Output of a DFT surrogate for possibly hypothetical materials.

* Zn4Te3S (space group P-43m), Zn migration by the vacancy mechanism, charge: 2, path: the easiest: ML-HSE06 on a learned potential's paths barrier height for migration 1.05 eV
* tetragonal barium indium oxide Ba3In2O6 (space group I4/mmm), Ba vacancy migration, ion charge: 2, path: the easiest: ML-r2SCAN on a learned potential's paths barrier height for migration 1.21 eV
* monoclinic MnP2S6 (space group C2/c), S vacancy migration, ion charge: -2, path: the easiest: ML-r2SCAN+rVV10 on a learned potential's paths barrier height for migration 0.95 eV
* Y2AuGe (space group Cm), Y migration by the vacancy mechanism, path: the easiest: ML-r2SCAN on a learned potential's paths barrier height for migration 1.23 eV
* orthorhombic scandium(III) selenide (space group Fddd), Sc vacancy migration, ion charge: 3, path: the easiest: ML-r2SCAN+rVV10 on a learned potential's paths barrier height for migration 1.25 eV
* Ti3H4 (space group Immm), H migration by the vacancy mechanism, path: the easiest: ML-r2SCAN on a learned potential's paths barrier height for migration 0.87 eV
* monoclinic Rb2Ho2Ga2TeO10 (space group P2_1/c), diffusion of interstitial Rb, ion charge: 1, path: the easiest: ML-r2SCAN on a learned potential's paths barrier height for migration 0.46 eV
* monoclinic Ca2SiSe4 (space group P2_1/m), diffusion of interstitial Si, ion charge: 2, path: the easiest: ML-r2SCAN+rVV10 on a learned potential's paths barrier height for migration 0.52 eV